At the ML-r2SCAN+rVV10 with HSE06 band edges level, tetragonal AgAlTe2(110)/tetragonal ZnP2(001) shows a barrier height for holes going from AgAlTe2 to ZnP2 of 0.25 eV. At the ML model of a dielectric-dependent hybrid with spin–orbit coupling level, β-Al0.25In0.5Ga1.25O3/β-AlIn0.25Ga0.75O3 on β-Al0.5Ga1.5O3(010) (remark: this method failed a lab check) shows a barrier height for electrons going from β-Al0.25In0.5Ga1.25O3 to β-AlIn0.25Ga0.75O3 of 0.98 eV. At the ML-r2SCAN meta-GGA level, Bi3O24Sc12Tm (space group P21) shows a static dielectric constant of 23.9. According to ML-r2SCAN+rVV10, non-crystalline Ta–As–Te (21 at.% Ta, 34 at.% As and 45 at.% Te) (remark: a learned potential made the glass) has a modulus of elasticity of 30.1 GPa. At the ML-r2SCAN meta-GGA level, the Cu(Re) alloy at 750 K shows a Gibbs energy of GB segregation of -0.26 eV. At the ML-r2SCAN+rVV10 with HSE06 band edges level, WSi2(110)/1L-PdS2 (remark: this method failed a lab check) shows an E_c − E_F at the interface of 0.72 eV. According to ML-r2SCAN+rVV10 with HSE06 band edges, Pnnm InS(101) on R-3c AlF3(10-11) has a barrier height for holes going from InS to AlF3 of 6.12 eV. According to ML-r2SCAN meta-GGA, the Cu–Hg antisite pair in Cu2GeHgO4 (space group I-42m) (charge: 0) has a swap energy ΔE_swap for two nearby atoms of 0.45 eV. According to ML-r2SCAN+rVV10, Cl4GdH2La (space group P-1) has a predicted band-gap energy of 3.46 eV. At the ML-r2SCAN meta-GGA level, the (11-20) O6OsSrTe surface (space group P312) shows an ionisation energy of 5.33 eV. At the ML model of the study of adsorption in HSE06+D4 (starting from r2SCAN's structures) level, the (001) HfMnO3 surface (space group Pnma) shows a F adsorption energy (HSE06+D4) of -0.45 eV. At the ML-r2SCAN meta-GGA level, NaTi6O11 (space group C2/m) shows an ω_p of 0.86 eV.